# Approximate values from a learned model for materials that may not exist

Nb₃Ir/diamond(100) Schottky contact by ML-DFT-r2SCAN => interface energy 3.9 J/m²
CoSn₂/Si(110) Schottky contact by ML-DFT-r2SCAN => interface energy 0.6 J/m²
NbIr/CdTe(001) Schottky contact by ML-DFT-r2SCAN => interface energy 1.1 J/m²
LaS/CdSe(000-1) Schottky contact by ML-DFT-r2SCAN => interface energy -0.6 J/m²